Vanadium replacing Zn in rhombohedral Zn3AlGaO6 (space group R3m) (in the growth that favours it most) was studied in ML-r2SCAN with HSE06 band edges (remark: further charges may be stable), where its formation energy (E_F = E_g/2) equals -0.54 eV.

F_S in trigonal Cd5Se4S (space group P3m1) was studied in an ML model of the study of a defect (r2SCAN+rVV10, against HSE06's band edges, with one trapped carrier's self-interaction removed) (remark: further charges may be stable), where its defect formation energy at mid-gap under the most favorable growth conditions equals 0.58 eV.